Estimates, from a fitted model

For each compound: ML-estimated melting point [K]; ML-estimated Debye characteristic temperature [kelvin]; ML-estimated bulk modulus [GPa]; ML-estimated enthalpy of formation [eV/atom]; ML-estimated rigidity [GPa]
CdSiN2 [I-42d, no. 122]: 1900 552 188 -0.72 92
Rb2PtCl4: 780 148 13.4 -1.6 7.4
ZrCo4P2 [P4_2/mnm, no. 136]: 1800 488 197 -0.79 100
TlSm2Br5: 990 142 26.0 -2.0 11.9
Fe4InS3: 1200 294 67 -0.40 35.6
OsI4: 620 108 14.8 -0.05 8.1
Eu3Ga4P6: 1600 313 65 -1.0 40.3
P5Si3: 1200 556 101 -0.24 66